# Output of a DFT surrogate for possibly hypothetical materials (not calculations)

Formula; Space group; System; Theory; Remark; ε(+/0) − E_v [eV]
ordered Cd0.5Zn0.5S; Pna2_1; Al on the Zn site (Al_Zn); ML-r2SCAN with HSE06 band edges; further charges may be stable; 2.67
AlO2; P-3m1; H on the O site (H_O); ML-HSE; further charges may be stable; 1.73